Within ML-r2SCAN+rVV10, LiAgGeTeS₂ in C2 is found to have a predicted band gap of 1.32 eV.
Within ML-HSE06, a (2̄11)-oriented Bi₄CdO₈ surface in P1̄ (from the bulk band edges) is found to have an ionization potential of 5.55 eV.
LiBaMnCl₆ in P6̄m2 was studied in ML-HSE06, where its predicted band gap equals 1.40 eV.
non-crystalline Nb₀.₄₉N₀.₅₁ (density 2.738 g/cm³) was studied in ML-r2SCAN+rVV10 (remark: a learned potential made the glass), where its Young's modulus equals 270 GPa.
Within ML-r²SCAN, AgIn₅Ga₂ in Cmcm is found to have a plasma frequency of 6.46 eV.
Sr4SiC2Te in P-6m2 was studied in ML-r²SCAN, where its energy of formation equals -0.60 eV per atom.
Within ML-r2SCAN on a learned potential's paths, Li migration by the interstitial mechanism in Li2ZnSiS4 in Pmn21 (charge: 1, path: the easiest) is found to have a migration barrier of 0.38 eV.
a (110)-oriented YSc₅N₆ surface in C2/m (from the bulk band edges) was studied in ML-HSE06, where its ionization potential equals 3.75 eV.
Within ML-r²SCAN, Y₃As₃Rh in Fd3̄m is found to have a predicted band gap of 0.00 eV.
the HfW₂/Si (001) interface, with Te segregated at the interface was studied in ML-r²SCAN, where its interface energy equals 0.58 J/m².
Within ML-r²SCAN, one aluminum and one rhodium atom with their lattice sites swapped in CaRh₂Al₂ in I4/mmm (charge: 0) is found to have an energy to exchange two nearby atoms of 2.30 eV.
BaY₂Te₄ in I4̄2d was studied in ML-r2SCAN+rVV10, where its hole mass equals 0.63 m_e.
Al₃V₄InSi₄Sn₁₂ in Amm2 was studied in ML-r²SCAN, where its plasma frequency equals 2.18 eV.
Zr(0001) on KBr(001) (rock salt structure) was studied in ML-r2SCAN+rVV10 with HSE06 band edges, where its electron barrier equals 1.20 eV.
largely disordered NiPb/a-Al₂O₃, with 4.5 interfacial O atoms per nm² was studied in ML-r²SCAN (remark: a learned potential made the glass), where its unrelaxed work of separation equals 1.51 J/m².
Within ML-r2SCAN+rVV10, a (112̄0)-oriented Sc₃TeCl₃ surface in R3̄ is found to have a work function of 3.57 eV.